Learned estimates of DFT results for known or invented materials (not calculations):

Q: What does ML-r2SCAN give for Sr₆Al₂Sn₃Ge₃ (No. 156)?
A: The net magnetization is 0.000 μB per atom.

Task: estimate the ML-r2SCAN result for RuCu (No. 194).
Answer: second-order elastic constant C13 133 GPa